## amorphous Si62Y26Al12 oxynitride with 10% N
ML-r2SCAN results
remark: a learned potential made the glass
predicted band gap including tail states: 4.05 eV

## a-Ge24As5Se71
ML-HSE06 results
remark: a learned potential made the glass
predicted electronic band gap ignoring tail states: 2.37 eV